# Learned estimates of DFT results for possibly hypothetical materials

When MnPd12Ga3 [P4/mmm] is calculated with ML-r²SCAN, the shear modulus is 45 GPa.
We ran ML-r²SCAN on (Ho,Lu)O<sub>x</sub>-inserted amorphous SiO<sub>2</sub>/HfO<sub>2</sub> (inserted cations: 75% Ho, 25% Lu) (remark: a learned potential made the glass; this method failed a lab check; the HfO2 is largely crystalline) and found that its threshold voltage shift is -0.31 V.
When Mn as a dilute alloying solute in hexagonal Zr [No. 191] is calculated with ML-r²SCAN, the solution energy referenced to the solute's elemental chemical potential is 0.4 eV.
We ran ML-r²SCAN on Hg in the Ag matrix (T = 800 K) and found that its Gibbs free energy of grain boundary segregation is -0.1 eV.
We ran ML-r2SCAN with HSE06 band edges on the c-BN (110)/WB<sub>2</sub> interface (remark: this method failed a lab check) and found that its n-type SBH is 2.9 eV.
When the (0 1 0) facet of monoclinic K3LiZrO4 [C2/c] is calculated with ML-r²SCAN, the IP is 3.7 eV.
When the (10-11) trigonal Mg<sub>6</sub>Sn<sub>5</sub>Pb<sub>4</sub>Cl<sub>34</sub> surface [No. 162] is calculated with ML-r²SCAN, the surface energy is 0.1 J/m².
When amorphous Si55B21Ca15Ti9 oxide is calculated with ML-r2SCAN with HSE06's shift (remark: a learned potential made the glass; this method failed a lab check), the estimated E<sub>g</sub> (Tauc) is 4.8 eV.
We ran ML-HSE06 on orthorhombic Be<sub>2</sub>SnSiN<sub>4</sub> [No. 31] and found that its estimated band gap E<sub>g</sub> is 4.1 eV.
When the (0001) hexagonal Pd<sub>3</sub>InGe<sub>2</sub> surface [No. 191] is calculated with ML-r²SCAN, the surface energy is 1.0 J/m².
We ran ML-r2SCAN with HSE06's shift on amorphous Si<sub>18.4</sub>Ta<sub>11.7</sub>B<sub>1.6</sub>O<sub>68.4</sub> (remark: a learned potential made the glass; this method failed a lab check) and found that its estimated E<sub>g</sub> (Tauc) is 5.2 eV.
We ran an ML model of the study of adsorption in HSE06+D4 (starting from r2SCAN's structures) on the (132) orthorhombic MgIr<sub>4</sub>Ba surface [No. 65] and found that its O adsorption energy (HSE06+D4) is -0.8 eV.